Machine-learning estimates, not calculations

crystal, method, remark, work of separation per unit area [J/m2]
ErAs (100)/NbIr3 (111) stack, surrogate r2SCAN+rVV10, -, 2.76
NiSi2 (110)/Pt3Ge (101) stack, surrogate r2SCAN+rVV10, -, 3.24
LuMg (100)/RuSe2 (100) stack, surrogate r2SCAN+rVV10, this method failed a lab check: work of separation, 3.43
TiRu (111)/CoSi2 (110) stack, surrogate r2SCAN+rVV10, -, 4.48